Surrogate-model predictions (not simulated directly)

RbSr(CO3)F (#187) by ML-DFT-r2SCAN -> max. e31,f (clamped film) 0.073 C/m2